Output of a DFT surrogate for possibly hypothetical materials:

We ran ML-DFT (r2SCAN) on the (111) surface of MgNiRhZn in F-43m and found that its work function is 3.99 eV.

When a (001) slab of BaSr₆Mg₆ in Immm, No. 71 is calculated with ML-DFT (r2SCAN), the work function is 2.61 eV.

When a (101) slab of TiHfB₃ in Cmcm, No. 63 is calculated with ML-DFT (PBEsol), the work function is 4.16 eV.

When a (100) slab of TbTi₃Fe₃Ge₆ in I4/m, No. 87 is calculated with ML-DFT (PBEsol), the work function is 4.29 eV.

We ran ML-r²SCAN+rVV10 on the (01-12) surface of In2S in P-3m1 and found that its work function is 3.72 eV.

When a (100) slab of Ta₆Zn₅Rh in Immm, No. 71 is calculated with ML-DFT (PBEsol), the work function is 4.62 eV.

When the (10-11) surface of Nb3Sc2Sn3N in P63/mcm is calculated with ML-DFT (r2SCAN), the work function is 3.81 eV.

When the (01-12) surface of Hf2V3Cr in R-3m is calculated with ML-DFT (r2SCAN), the work function is 3.71 eV.